Predictions of a model fitted to DFT for possibly hypothetical materials (not calculations).

At the ML-DFT (PBEsol) level, a (0 0 1)-oriented orthorhombic RuGe surface in No. 62 shows a WF of 4.56 eV. According to ML-DFT (r2SCAN), a (0001)-oriented hexagonal HfSmGe₃ surface in No. 194 has a WF of 3.25 eV. At the ML-DFT (r2SCAN) level, the (212) surface of TaMo3 in P4/mmm shows a WF of 3.96 eV. According to ML-r2SCAN+D4, the (001) surface of CaErSe2 in P4/mmm has a WF of 2.19 eV.